| Formula | Space group | System | Functional | Remark | Result |
|---|---|---|---|---|---|
| GaAgSrCl6 | P312, no. 149 | - | ML-DFT-r2SCAN | - | predicted least direct gap 3.13 eV |
| HgS | P6_3mc, no. 186 | Fe_Hg, in the growth that favours it most | ML-r2SCAN with HSE06 band edges | further charges may be stable | formation energy with Fermi level at valence band top (charge +1) -0.23 eV |
| PtPdFe3 | P4mm, no. 99 | - | ML-DFT-r2SCAN | - | net moment 1.969 μB/atom |
| H18C24N3ClO6 | Fmm2, no. 42 | - | ML-r2SCAN+rVV10 shifted to the HSE06 gap | - | efficiency of an ideal solar cell 0.5 μm thick by direct absorption 2.2 % |
| YBaGe2 | C2/m, no. 12 | - | ML-DFT-r2SCAN | - | elastic constant (C33) 96 GPa |
| LaAsO4 | P2_1/c, no. 14 | - | ML-DFT-r2SCAN | - | birefringence 0.056 |
| BaPtSi3 | Cmcm | - | ML-DFT-r2SCAN | - | elastic constant (C11) 154 GPa |
| IrSc6Sb2 | R-3m, no. 166 | - | ML-DFT-r2SCAN | - | elastic constant (C33) 127 GPa |
| InCa2SiTe5 | Cmc2_1, no. 36 | - | ML-r2SCAN+rVV10 | - | density 5.18 g/cm³ |
| PdAs4Ga5 | P4/mmm, no. 123 | - | ML-DFT-r2SCAN | - | elastic constant (C66) 42.6 GPa |
| Ni7Pd | P-6m2, no. 187 | - | ML-DFT-r2SCAN | - | mean interband ε2 from 800 to 2500 nm 37.9 |
| BaMnCO3Br2 | P6_3/m, no. 176 | - | ML-r2SCAN+U shifted to the HSE06 gap | - | birefringence at 589 nm 0.089 |